Every entry in this file is a machine-learned estimate of what the listed functional would return, not a calculated or measured result. Some random noise has been added.

Estimated best-site segregation energy (interface minus semiconductor interior) for niobium at an interstitial site placed at the Ir-on-Si(001) interface (remark: an idealized interface) (ML-DFT (r2SCAN)): -2.73 eV.
The ML-r²SCAN+rVV10 value of the interfacial work of separation for the Y(0001)/α-MoB-structured MoB(112) boundary decorated with 7.8e14 manganese atoms per square centimetre (remark: this method has passed no lab check, and failed one on pairs that react) is 3.9 J/m².
The predicted relaxed separation work for Ir(001) bonded to TiO2(100) (rutile type) with 12.3 atoms/nm² of phosphorus in between (remark: this method failed a lab check: a work of adhesion's change between two substrates), using ML-r²SCAN+rVV10, is 0.30 J/m².
This section concerns a defect pair in 1L-WSe2 with substitutional titanium on the W site next to substitutional cadmium on the W site, whose defect-pair binding energy (all species neutral, positive for attraction) in ML-hybrid DFT (HSE06) is 0.8 eV.
The ML-hybrid DFT (HSE06) prediction for the binding energy (positive if they attract) (between neutral defects) of a Pd–Co defect pair (Pd_{i}–Co_{i}) in zinc-blende SiGe (an ordered alloy) is 1.03 eV.
